{"compound": "InGa4Sb5", "space_group": "Imm2", "system": "In on Ga's site, in the growth that favours it most", "method": "ML-r2SCAN with HSE06 band edges", "remark": "further charges may be stable", "formation energy with Fermi level in mid gap [eV]": 0.02}
{"compound": "InScSr3Sb4", "space_group": "#58", "system": "hydrogen interstitial (H_{i}), in the growth that favours it most", "method": "ML-r2SCAN+rVV10 with HSE06 band edges", "remark": "further charges may be stable", "formation energy with Fermi level in mid gap [eV]": 1.29}
{"compound": "LuRbTe2", "space_group": "#166", "system": "rubidium on the lutetium site (Rb_{Lu}), in the growth that favours it most", "method": "ML-r2SCAN+rVV10 with HSE06 band edges", "remark": "further charges may be stable", "formation energy with Fermi level in mid gap [eV]": 0.90}
{"compound": "Y2O2S", "space_group": "P-3m1", "system": "interstitial H, in the growth that favours it most", "method": "ML-r2SCAN with HSE06 band edges", "remark": "further charges may be stable", "formation energy with Fermi level in mid gap [eV]": 1.66}
{"compound": "Li2Ge6O13", "space_group": "#12", "system": "oxygen-site chlorine (Cl_{O}), in the growth that favours it most", "method": "ML-r2SCAN with HSE06 band edges", "remark": "further charges may be stable", "formation energy with Fermi level in mid gap [eV]": 0.98}
{"compound": "WSe2O6", "space_group": "#218", "system": "oxygen vacancy (V_{O}), in the growth that favours it most", "method": "ML-r2SCAN with HSE06 band edges", "remark": "further charges may be stable", "formation energy with Fermi level in mid gap [eV]": 1.04}
{"compound": "Sc3TmO6", "space_group": "#62", "system": "thulium vacancy (V_{Tm}), in the growth that favours it most", "method": "ML-r2SCAN with HSE06 band edges", "remark": "further charges may be stable", "formation energy with Fermi level in mid gap [eV]": 0.34}
{"compound": "olivine-type Mg2GeS4", "system": "sulfur-site nitrogen (N_{S}), in the growth that favours it most", "method": "ML-r2SCAN with HSE06 band edges", "remark": "further charges may be stable", "formation energy with Fermi level in mid gap [eV]": 2.37}
{"compound": "Lu2SiGeS3O4", "space_group": "#82", "system": "oxygen vacancy (V_{O}), in the growth that favours it most", "method": "ML-r2SCAN with HSE06 band edges", "remark": "further charges may be stable", "formation energy with Fermi level in mid gap [eV]": 1.39}
{"compound": "Hf3SnO8", "space_group": "P2", "system": "Cl on O's site, in the growth that favours it most", "method": "ML-r2SCAN with HSE06 band edges", "remark": "further charges may be stable", "formation energy with Fermi level in mid gap [eV]": 1.71}
{"compound": "Bi2S3 (bismuth trisulfide)", "space_group": "#62", "system": "sulfur-site antimony (Sb_{S}), in the growth that favours it most", "method": "ML-r2SCAN+rVV10 with HSE06 band edges", "remark": "further charges may be stable", "formation energy with Fermi level in mid gap [eV]": 0.89}
{"compound": "SnCdF6", "space_group": "#148", "system": "cadmium-site holmium (Ho_{Cd}), in the growth that favours it most", "method": "ML-r2SCAN with HSE06 band edges", "remark": "further charges may be stable", "formation energy with Fermi level in mid gap [eV]": -1.10}
{"compound": "CaY2S4", "space_group": "Pnma", "system": "Cr on Ca's site, in the growth that favours it most", "method": "ML-r2SCAN with HSE06 band edges", "remark": "further charges may be stable", "formation energy with Fermi level in mid gap [eV]": 0.96}
{"compound": "ScGd3O6", "space_group": "#36", "system": "native gadolinium interstitial (Gd_{i}), in the growth that favours it most", "method": "ML-r2SCAN with HSE06 band edges", "remark": "further charges may be stable", "formation energy with Fermi level in mid gap [eV]": 0.51}
{"compound": "InCaCsS3", "space_group": "#63", "system": "calcium-site erbium (Er_{Ca}), in the growth that favours it most", "method": "ML-r2SCAN with HSE06 band edges", "remark": "further charges may be stable", "formation energy with Fermi level in mid gap [eV]": -0.26}
{"compound": "La4C9", "space_group": "#220", "system": "lithium interstitial (Li_{i}), in the growth that favours it most", "method": "ML-r2SCAN with HSE06 band edges", "remark": "further charges may be stable", "formation energy with Fermi level in mid gap [eV]": 0.23}
{"compound": "Sn3Ba4O10", "space_group": "#42", "system": "oxygen-site nitrogen (N_{O}), in the growth that favours it most", "method": "ML-r2SCAN with HSE06 band edges", "remark": "further charges may be stable", "formation energy with Fermi level in mid gap [eV]": 2.80}
{"compound": "ordered AlAs0.5P0.5", "space_group": "#160", "system": "aluminum-site magnesium (Mg_{Al}), in the growth that favours it most", "method": "ML-r2SCAN+rVV10 with HSE06 band edges", "remark": "further charges may be stable", "formation energy with Fermi level in mid gap [eV]": 0.69}
{"compound": "ordered Cd0.2Zn0.8Te0.8S0.2", "space_group": "#44", "system": "sulfur-site nitrogen (N_{S}), in the growth that favours it most", "method": "ML-r2SCAN+rVV10 with HSE06 band edges", "remark": "further charges may be stable", "formation energy with Fermi level in mid gap [eV]": 1.39}
{"compound": "SnAl4O7", "space_group": "#31", "system": "tin-site lithium (Li_{Sn}), in the growth that favours it most", "method": "ML-r2SCAN with HSE06 band edges", "remark": "further charges may be stable", "formation energy with Fermi level in mid gap [eV]": 1.27}
{"compound": "Bi2ZnRuHf2", "space_group": "#122", "system": "hafnium vacancy (V_{Hf}), in the growth that favours it most", "method": "ML-r2SCAN with HSE06 band edges", "remark": "further charges may be stable", "formation energy with Fermi level in mid gap [eV]": 2.08}
{"compound": "Be2BaN2", "space_group": "#140", "system": "beryllium vacancy (V_{Be}), in the growth that favours it most", "method": "ML-r2SCAN with HSE06 band edges", "remark": "further charges may be stable", "formation energy with Fermi level in mid gap [eV]": 3.24}
{"compound": "MgMoTeO6 (magnesium telluromolybdate)", "space_group": "#18", "system": "magnesium-site chromium (Cr_{Mg}), in the growth that favours it most", "method": "ML-r2SCAN+rVV10 with HSE06 band edges", "remark": "further charges may be stable", "formation energy with Fermi level in mid gap [eV]": 0.21}
{"compound": "ordered Sb0.5As1.5Si", "space_group": "#12", "system": "silicon vacancy (V_{Si}), in the growth that favours it most", "method": "ML-r2SCAN+rVV10 with HSE06 band edges", "remark": "further charges may be stable", "formation energy with Fermi level in mid gap [eV]": 1.57}